| compound | space group | theory | result |
|---|---|---|---|
| monoclinic Rb3Al4(PO4)2F9 | No. 11 | ML-r²SCAN + SOC | spin-splitting coefficient αCB 0.0000 eV Å |
| tetragonal NiPdP | No. 129 | ML-r2SCAN | DOS at EF 0.68 per eV per atom |